Approximate values from a learned model for possibly hypothetical materials.

| Compound | Symmetry | Method | Result |
|---|---|---|---|
| MoCuIn2Ti5Hf | C2/m | ML-r²SCAN | maximum plasma frequency 2.13 eV |
| AuMg2BaGe | I4mm | ML-r²SCAN | imaginary part of the dielectric function at 633 nm 23.5 |